Estimates from a network trained on simulations for known or invented materials (not simulated directly).

formula, symmetry, system, theory, remark, result
K2AgNbS4, Fddd, Nb on Ag's site, ML-r2SCAN+rVV10 with HSE06 band edges, further charges may be stable, (0/-) charge transition level above the VBM 2.9 eV
triclinic CsLi4Ti2SnF17, P-1, -, ML-r2SCANh, -, predicted Eg 6.1 eV
AlGaN2, F-43m, Mg on Ga's site, "an ML model of the study of a defect (r2SCAN, against HSE06's band edges)", further charges may be stable, "energy of formation of the defect with the Fermi energy at the gap centre, in the growth limit that favours it 0.8 eV"
amorphous (La2O3)0.491(Nb2O5)0.396(SiO2)0.113, -, -, ML-r2SCAN with HSE06's shift, a learned potential made the glass; this method failed a lab check, predicted Tauc gap energy ET 4.7 eV
monoclinic CuZnP2O7, C2, -, ML-GW (G0W0 from r2SCAN), -, predicted Eg 3.6 eV
trigonal Hf2N2Se, P-3m1, -, ML-r²SCAN, without LO-TO splitting, maximum zone-center phonon frequency (no LO-TO splitting) 611 1/cm
amorphous La0.54Si0.34Mg0.12O1.073N0.358, -, -, ML-r²SCAN, a learned potential made the glass, per-atom formation energy -2.8 eV atom⁻¹
CaLaFeSbO6, P1, -, "ML-r2SCAN+U, with HSE06's ε∞", -, static dielectric constant ε0 18
CrB on AlN(0001), -, -, ML-r²SCAN, -, specific interfacial energy 3.5 J m⁻²
tetragonal LuHf8CrMo10N24(100) surface, P-4m2, -, ML-r²SCAN, -, surface energy per unit area 2.1 J m⁻²
monoclinic NaAtF6, Cc, -, ML-r2SCAN+rVV10, -, predicted Eg 4.5 eV
Sr4CuNiIr2O12, P-1, "F on O's site, in the growth that favours it most", ML-r2SCAN with HSE06 band edges, further charges may be stable, formation energy with the Fermi level at midgap 0.4 eV